Surrogate-model predictions

[surrogate r2SCAN+rVV10] C11b TaNi₂(001) grown on B1 LaBi(100): work of separation = 2.17 J m⁻²